Compound & Symmetry & Functional & Real permittivity ε′ at 633 nm \\
\hline
Ni$_{2}$Rh$_{6}$Pt & C2/m, #12 & ML-r2SCAN & -30 \\
Zr$_{3}$Ag$_{2}$Cu & Cmmm, #65 & ML-r2SCAN & -5 \\